All results below come from a machine-learned surrogate that estimates what the named method would give; none is a calculation or measurement. Some random noise has been added.

Modelling silicon with Na at an interstitial site sitting right next to a single Ru atom replacing Si with estimated HSE06, one finds that the neutral binding energy (referenced to the two isolated neutral defects, positive if pairing is favoured) is 1.33 eV.
The estimated HSE06 number for the stepwise interstitial binding energy of the Nb_i defect trapped by the BeV cluster in Si (Fd-3m) (remark: all defects neutral) is about 3.22 eV.
Next is the defect in Si made by adding an extra Al atom between lattice sites to a complex of one vacancy and two Te on adjoining lattice sites, where estimated HSE06 puts the interstitial trapping energy (energy before capture minus energy after, neutral charge states throughout) at 3.3 eV.
Entry for the N interstitial trapped by the vacancy-centred Mg3V cluster in Ge (Fd-3m) (remark: all defects neutral): estimated HSE06 incremental interstitial binding energy = about 4.93 eV.
Note on a vacancy decorated with one Bi and two Si on adjacent substitutional sites in germanium: total binding energy (energy released on assembling the neutral cluster from isolated neutral defects) with estimated HSE06 is 1.84 eV.
The value we adopt for the estimated HSE06 vacancy-dopant cluster binding energy (amount by which the neutral cluster lies below all its isolated neutral parts) of a complex of one vacancy and one Ga and three N on adjoining lattice sites in Ge (Fd-3m) is 5.9 eV.
For reference, the estimated HSE06 pair binding energy for Sr at a site normally held by Ge and one Ag atom in place of a host Si atom side by side in SiGe (F-43m) (remark: all defects neutral) is 2.0 eV.
Estimated HSE06 pairwise binding energy for a defect pair in SiGe, ordered as zinc blende (the real alloy is random) with interstitial B next to Br substituting for Ge (remark: all defects neutral): 3.61 eV.
We report the estimated HSE06 binding energy for the Br_Si substitutional defect directly beside the Re-on-Ge substitution in SiGe (F-43m) (remark: all defects neutral) as 1.6 eV.
Evaluating the incremental interstitial binding energy for silicon containing the Nb interstitial attached to a vacancy whose nearest neighbours include two B (remark: all defects neutral) with estimated HSE06 gives 3.7 eV.
At the estimated HSE06 level, the total binding energy (fully separated minus clustered, neutral charge states throughout) for the vacancy-dopant cluster Zn3PV in Si is 6.8 eV.
Our estimated HSE06 estimate of the binding energy (drop in energy from two distant neutral defects to one neutral pair) for one Mo atom in an interstitial position and a single Pt interstitial in adjacent positions in the Si lattice is 1.5 eV.
Based on estimated HSE06, the interstitial trapping energy (energy before capture minus energy after, neutral charge states throughout) for the defect in Ge (Fd-3m) made by adding F at an interstitial site to a vacancy decorated with four Te on adjacent substitutional sites is estimated at 1.2 eV.
